Properties predicted by machine learning for materials that may not exist (not first-principles results).

C17H19ClN2O3 in C2, no. 5 by ML-r2SCAN + spin-orbit coupling -> valence spin splitting coefficient α 0.057 eV Å